Machine-learning estimates for materials that may not exist (not simulated directly):

an orthorhombic AlGaN$_2$(100) [wurtzite (11-20)]/cubic C(100) junction was studied in ML-r2SCAN+rVV10 with HSE06 band edges, where its VBO (AlGaN$_2$ − C) equals -1.9 eV.

a cubic Sc$_2$O$_3$(100)/TiO$_2$(100) (P4$_2$/mnm) junction, lattice match 2 was studied in ML-r2SCAN+rVV10 with HSE06 band edges, where its VBO (Sc$_2$O$_3$ − TiO$_2$) equals 0.0 eV.

a cubic SrS(100)/cubic BN(111)B junction, lattice match 2 was studied in ML-r2SCAN+rVV10 with HSE06 band edges, where its VBO (SrS − BN) equals -0.6 eV.

an orthorhombic GdScO$_3$(001)/orthorhombic ScAlN$_2$(110) [wurtzite (10-10)] junction was studied in ML-r2SCAN+rVV10 with HSE06 band edges (remark: 4f levels left out), where its VBO (GdScO$_3$ − ScAlN$_2$) equals -1.3 eV.